Specification: ML-estimated lattice parameter a of ScP12 [I4/mmm], 1.414 nm
Specification: ML-estimated lattice parameter a of GdAl₆ [No. 221], 0.5879 nm
Specification: ML-estimated lattice parameter a of Dy₂Ag₉P₇Os₃ [No. 174], 0.824 nm
Specification: ML-estimated lattice parameter a of Ta₂F₅ [No. 229], 0.762 nm